Values estimated by a neural network:

glassy Te46Se28As26 was studied in ML-r2SCAN with HSE06's shift (remark: a learned potential made the glass; this method failed a lab check), where its predicted Tauc bandgap Eg equals 0.84 eV.